Surrogate-model predictions

polar orthorhombic HfO2, substitutional Sc on the Hf sublattice next to Si at a Hf site by ML-estimated HSE06 (remark: shallow levels aren't counted) -> ε(0/-1) above the valence band maximum 1.13 eV
crystalline InGaZnO4, with Ga and Zn ordered in rows, complex of the Y_Zn substitutional defect and a single Co interstitial at nearest-neighbour separation by estimated HSE06 (remark: shallow levels aren't counted) -> transition level above valence band (+3/+2) 1.49 eV
diamond cubic silicon in Fd-3m, #227, defect pair of substitutional B and the vanadium interstitial by ML-HSE (remark: shallow levels aren't counted) -> E(0/+) - E_VBM 0.83 eV
quartz-type GeO2, first-neighbour pair formed by a single Ti atom replacing Ge and the Ni_i defect by ML-predicted HSE06 (remark: shallow levels aren't counted) -> +1/0 level relative to the VBM 2.86 eV